Surrogate-model predictions

Cu₂CdSiTe₄(103) [I-42m] with a NbAs(001) [I4₁md] overlayer by ML-predicted r2SCAN+rVV10 (remark: this method failed a lab check: work of separation) -> work of separation 2.53 J/m²
LaPd₃(111) [Pm-3m] with a Ni₃Se₂(11-20) [R32] overlayer by ML-predicted r2SCAN+rVV10 -> work of separation 2.76 J/m²
Ba(110) on ZrC(001) (rock salt structure) by ML-predicted r2SCAN+rVV10 (remark: this method has passed no lab check, and failed one on pairs that react) -> work of separation 1.14 J/m²
Fm-3m Fe3Al(100) on Pm-3m VTc(100) by ML-predicted r2SCAN+rVV10 -> work of separation 5.18 J/m²
TlI(010) [Cmcm] with a TiW(111) [Fd-3m] [bcc (111)] overlayer by ML-predicted r2SCAN+rVV10 (remark: this method failed a lab check: work of separation) -> work of separation 1.23 J/m²
Na₂PtO₂(011) [Immm] with a MoP₂(010) [Cmc2₁] overlayer by ML-predicted r2SCAN+rVV10 (remark: this method failed a lab check: work of separation) -> work of separation 0.7 J/m²
Pt(001)/cubic perovskite-type SrMoO₃(110) interface by ML-predicted r2SCAN+rVV10 (remark: this method has passed no lab check, and failed one on pairs that react) -> work of separation 2.28 J/m²
P-6m2 MoC(10-10) on P-3m1 Sc2C(0001) by ML-predicted r2SCAN+rVV10 -> work of separation 4.91 J/m²
CsAu(100) [Pm-3m] with a Ba₂PdF₆(100) [Cmce] overlayer by ML-predicted r2SCAN+rVV10 -> work of separation 0.64 J/m²
Sr₃As₄(010) [Fdd2] with a Cs₂HgO₂(110) [I4/mmm] overlayer by ML-predicted r2SCAN+rVV10 -> work of separation 0.77 J/m²
MoB₂(10-14) [R-3m] with a MoP(10-11) [P-6m2] overlayer by ML-predicted r2SCAN+rVV10 -> work of separation 3.25 J/m²
Im-3m W(110) on I4/mmm OsAl2(001) by ML-predicted r2SCAN+rVV10 (remark: this method failed a lab check: work of separation) -> work of separation 4.1 J/m²
BaMg₂As₂(10-11) [P-3m1] with a La₁₀Si₈O₃(10-10) [P6/mmm] overlayer by ML-predicted r2SCAN+rVV10 (remark: this method failed a lab check: work of separation) -> work of separation 1.06 J/m²
NbAs(001) [I4₁md] with an Au(110) [Fm-3m] overlayer by ML-predicted r2SCAN+rVV10 -> work of separation 3.41 J/m²
P-62m Pd2Si(11-21) on P63/mmc Sr(10-10) by ML-predicted r2SCAN+rVV10 -> work of separation 2.13 J/m²
Rb₂P₃(111) [Fmmm] with a CsGeI₃(11-20) [R3m] overlayer by ML-predicted r2SCAN+rVV10 -> work of separation 0.36 J/m²
CaF₂(110) [Fm-3m] with a NiMnSb(100) [F-43m] overlayer by ML-predicted r2SCAN+rVV10 (remark: this method failed a lab check: work of separation) -> work of separation 0.74 J/m²
ZnSiN₂(010) [Pna2₁] with a Mg(0001) [P6₃/mmc] overlayer by ML-predicted r2SCAN+rVV10 (remark: this method failed a lab check: work of separation) -> work of separation 1.48 J/m²
F-43m CdSe(110) on I-42d ZnSnSb2(100) by ML-predicted r2SCAN+rVV10 -> work of separation 0.48 J/m²
K₂SnCl₆(110) [Fm-3m] with an As(0001) [R-3m] overlayer by ML-predicted r2SCAN+rVV10 (remark: this method failed a lab check: work of separation) -> work of separation 0.21 J/m²
KMgH₃(110) [Pm-3m] with a SiO₂(100) [P4₁2₁2] overlayer by ML-predicted r2SCAN+rVV10 -> work of separation 2.31 J/m²
SrZnO₂(001) [Pnma] with a HfO₂(011) [Pbca] overlayer by ML-predicted r2SCAN+rVV10 -> work of separation 2.2 J/m²
Sn(101) [I4₁/amd] with a TiTc(110) [Pm-3m] overlayer by ML-predicted r2SCAN+rVV10 -> work of separation 3.03 J/m²
P4/nmm ZrS(001) on Fd-3m La2Sn2O7(100) by ML-predicted r2SCAN+rVV10 (remark: this method failed a lab check: work of separation) -> work of separation 0.99 J/m²